crystal	space group	system	theory	remark	result
tetragonal SnO(001) with an orthorhombic BaTiO₃(100) overlayer	-	-	ML-r²SCAN+rVV10	this method failed a lab check	ideal work of separation 0.5 J/m2
amorphous Zr39Te35Se26	-	-	ML-r²SCAN+rVV10	a learned potential made the glass	mass density 5.7 g/cm^3
In₀.₄₃₇₅Al₀.₅₆₂₅As₀.₂₅P₀.₇₅/In₀.₁₈₇₅Al₀.₇₅Ga₀.₀₆₂₅As interface grown on Al₀.₀₆₂₅Ga₀.₉₃₇₅As(110)	-	-	ML-HSE06 with spin–orbit coupling	this method failed a lab check	conduction band lineup (In₀.₁₈₇₅Al₀.₇₅Ga₀.₀₆₂₅As measured from In₀.₄₃₇₅Al₀.₅₆₂₅As₀.₂₅P₀.₇₅) 0.0 eV
tetragonal MgF₂(101)/orthorhombic PbCl₂(100) heterointerface	-	-	ML-r²SCAN+rVV10 with HSE06 band edges	-	valence band lineup (MgF₂ measured from PbCl₂) -2.7 eV
HgZnSe2	Pna21	F on Se's site, in the growth that favours it most	ML-r²SCAN+rVV10 with HSE06 band edges	further charges may be stable	defect formation enthalpy with the Fermi energy at midgap 0.8 eV
tin (Sn)	Fd-3m	isolated Rb impurity	ML-DFT (r2SCAN)	-	solution energy referenced to the solute's elemental chemical potential 1.2 eV
CaAu3Ge2	C2/m	-	ML-DFT (r2SCAN)	-	intraband plasma frequency 4.0 eV
chalcopyrite AgInTe₂(001) with an orthorhombic CaBr₂(010) overlayer	-	-	ML-r²SCAN+rVV10	this method failed a lab check	ideal work of separation 0.3 J/m2
a-Si–Mg–Al–O (25.1 at.% Si, 6.9 at.% Mg, 4.4 at.% Al and 63.6 at.% O)	-	-	ML-DFT (r2SCAN)	a learned potential made the glass	ΔE_f -2.9 eV atom⁻¹
calcium gallate (CaGa₂O₄)	Pna2₁	point defect Y_Ga, in the growth limit that most favours this defect	ML-r²SCAN with HSE06 band edges	further charges may be stable	defect formation enthalpy with the Fermi energy at midgap 1.1 eV
a-InGeTeSe (atomic ratio In:Ge:Te:Se = 6:35:15:44)	-	-	ML-DFT (r2SCAN)	a learned potential made the glass	static relative permittivity 17
LiMnO2	Pmmn	(010) surface	ML-DFT (r2SCAN)	-	VBM depth below vacuum 4.6 eV